The numbers that follow are not calculations or measurements: all are machine-learned estimates of what the specified method would give. Some random noise has been added.

Within the ML-predicted HSE approximation, the stepwise interstitial binding energy for the defect in diamond cubic Si (Fd-3m) made by adding one Co atom in an interstitial position to a vacancy whose nearest neighbours include four Te (remark: all defects neutral) takes the value 0.9 eV.
Note that the ML-predicted HSE pair binding energy (neutral pair from neutral constituents, positive if bound) for Pd on C's site next to interstitial Cl in C (Fd-3m) is about 2.92 eV.
In the case of the defect in diamond-cubic Ge (Fd-3m) made by adding one Ta atom in an interstitial position to the Mg4V complex, the trapping energy (energy released when the neutral cluster binds one more neutral interstitial) from ML-predicted HSE is 2.57 eV.
If ML-predicted r²SCAN is used for Fe at an interstitial site at the interface between Sc5Sn3 (relaxed from COD 8104090) and Si (001) (remark: an idealized interface), the resulting minimum segregation energy (interface minus semiconductor interior, at the most favourable site) is -1.9 eV.
Property: binding energy Eb (neutral pair from neutral constituents, isolated defects minus complex); system: Fe on Ga's site next to Sb on Ga's site in zinc-blende GaP (F-43m); ML-predicted HSE value: 1.4 eV.
What does ML-predicted HSE give for the binding energy E<sub>b</sub> (energy cost of separating the pair) for neutral defects of the Br<sub>Ge</sub>–Re<sub>Si</sub> pair in zinc-blende Si<sub>0.5</sub>Ge<sub>0.5</sub> (compositionally ordered alloy)? 1.77 eV.
Property: binding energy of the complex (neutral defects, positive means attraction); system: In on Si's site next to La on Si's site in zinc-blende SiGe (F-43m, an ordered alloy); ML-predicted HSE value: 0.6 eV.
Estimated complex binding energy (neutral defects, > 0 is attractive) for a defect pair of a Te-on-O substitution and Hf in an interstitial position (Te_O–Hf_i) in theta-Al2O3 (ML-predicted HSE): -0.61 eV.
The value we adopt for the ML-predicted HSE pair binding energy (energy cost of separating the pair) for neutral defects of As on Se's site next to interstitial Zr in 2H-WSe2 (P63/mmc) is 2.39 eV.
ML-predicted r²SCAN | one Te atom in place of a host Si atom at the junction of amorphous La2O3 and Si (001) (remark: an idealized interface; a learned potential made the glass) | segregation energy (energy change on moving the dopant from inside the semiconductor to its most stable interface site) | -0.3 eV
Based on ML-predicted r²SCAN, the interfacial segregation energy for substitutional Te sitting between the Ca5Ge3 film and the Si (110) surface (remark: an idealized interface) is estimated at -2.94 eV.
With the ML-predicted HSE functional, the pair dissociation energy (energy needed to split the neutral pair into isolated neutral defects) for Co on the Mo sublattice and the Bi-on-Mo substitution side by side in MoS2 monolayer works out to 1.3 eV.
The ML-predicted HSE prediction for the association energy for neutral pair from neutral constituents (positive means attraction) of selenium on the fluorine site complexed with the carbon interstitial (Se(F)–C(i)) in cubic calcium difluoride is 3.1 eV.
The short answer is that the ML-predicted HSE binding energy (isolated defects minus complex) for neutral defects for substitutional In on the Si site complexed with substitutional Se on the Ge site in zinc-blende Si₀.₅Ge₀.₅ (an ordered alloy) is 2.1 eV.
